# Surrogate-model predictions for materials that may not exist

[ML-r²SCAN] NbV8Mo3 (space group P3m1, no. 156): energy of formation = -0.1 eV/atom
[ML-r2SCAN with HSE06's shift] amorphous As52Sr11Ti22S15 (remark: a learned potential made the glass; this method failed a lab check): estimated Tauc gap = 1.8 eV
[ML-r²SCAN] Hf6VTe2 (space group P-62m, no. 189): estimated band gap = 0.0 eV
[ML-HSE06+SOC] Al0.125Ga0.875As0.125Sb0.875/In0.375Al0.625As0.5Sb0.5, coherently strained to (001)-oriented InAs (remark: this method failed a lab check): electron barrier from the first layer into the second = 0.2 eV
[ML-r²SCAN] hafnium disilicide/zinc oxide (0001) metal-semiconductor junction: interface energy = -3.1 J/m²
[ML-r2SCAN+rVV10] TlCr4Te8 (space group R-3m, no. 166): shear modulus = 12 GPa
[ML-r²SCAN] LaTiS3 (space group Pnma, no. 62): estimated band gap = 0.1 eV
[ML-r²SCAN] Ti2Fe2Al (space group Immm): bulk modulus = 126 GPa
[ML-r2SCAN+D3] amorphous Si10Ge9Se57S24 (remark: a learned potential made the glass): estimated gap without tail states = 2.0 eV
[ML-r2SCAN+rVV10 with HSE06 band edges] film of Fm-3m aluminum(100) on Pnma SrCaSn(001) (remark: this method failed a lab check): electron barrier = 0.5 eV
[ML-r2SCAN+rVV10] (312) CaSm2FeS5 surface (space group I4/mcm, no. 140): surface energy = 0.8 J/m2
[ML-r2SCAN+rVV10 on a learned potential's paths] Sc4AsTeSe2 (space group P2/m, no. 10), Te vacancy migration, ion charge: 3, path: the easiest: migration barrier = 2.0 eV
[ML-r2SCAN+rVV10] Sn4SeS3 (space group P-1, no. 2), S_Se + Se_S antisite pair, charge: 0: energy to exchange two nearby atoms = 0.0 eV
[ML-r²SCAN] (Nd,La)Ox-inserted amorphous SiO2/HfO2 (inserted cations: 50% Nd, 50% La) (remark: a learned potential made the glass; this method failed a lab check; the HfO2 is largely crystalline): threshold shift = -0.62 V
[ML-HSE] Cu4URuV6O24 (space group P2_1/c, no. 14): electronic permittivity = 4.5
[ML-r2SCAN+rVV10] I41/amd YSi2(001) on P4/mbm Nb3B2(100) (remark: this method failed a lab check): work of separation = 4.0 J/m²
[ML-r2SCAN on a learned potential's paths] MgGa2O4 (space group Fd-3m), Mg migration by the vacancy mechanism, charge: 2, path: the easiest: migration barrier = 0.8 eV
[ML-r2SCAN+U] YCoB2O6 (space group Pbcn, no. 60): hole mass = 5 m_e
[ML-r2SCAN+rVV10] amorphous Al–Mg–Si–O (21.8 at.% Al, 17.6 at.% Mg, 3.4 at.% Si and 57.2 at.% O) (remark: a learned potential made the glass): density = 3.0 g/cm³
[ML-r2SCAN with hybrid band edges] InAlAs2 channel with an amorphous Zr0.7Sr0.3O1.7 dielectric (remark: a learned potential made the glass; this method failed a lab check): electron barrier = 1.7 eV
[ML-r2SCAN+rVV10 with HSE06 band edges] Pnma SrTa2O6(100) on I4/mcm SrS2(112), fit 4: valence offset (film less substrate) = -3.7 eV
[ML-r²SCAN] La6Sb2Hf (space group P2_1/m, no. 11): shear modulus = 21 GPa
[ML-r²SCAN] BeTi/amorphous hafnium oxide interface (remark: a learned potential made the glass): unrelaxed work of separation = 3.9 J/m²
[an ML model of a dielectric-dependent hybrid+SOC] β-Al0.5In0.5GaO3/β-Al1.5Ga0.5O3, coherently strained to (010)-oriented β-Al1.25Ga0.75O3 (remark: this method failed a lab check): electron barrier from the first layer into the second = 1.8 eV